Rough figures, taken from calculations and perturbed at random

approximate HSE06 predicts that a V_O-V_Sr pair in antiferrodistortive TiSrO3 (remark: sensitive to the host's soft mode; the perfect host can distort, which the reference lacks; the host may rearrange around v_O–v_Sr(+2)) has a (0/2+) defect level below the bottom of the conduction band of 2.55 eV.